# Neural-network predictions for known or invented materials (not simulated directly)

CdCr2IrO6 in R3, No. 146
functional: ML-r2SCAN+U
electron mass (along c): 4.9 m_e

Rb2Ti(AsO4)2 in P-3, No. 147
functional: ML-r²SCAN
hole mass (in the ab plane): 12.1 m_e

BaCa3Al6AgIr in P4/mmm, No. 123
functional: ML-r²SCAN
universal anisotropy index: 0.66

Ba2IrCuGa6 in R-3m
functional: ML-r²SCAN
elastic constant (C44): 42.0 GPa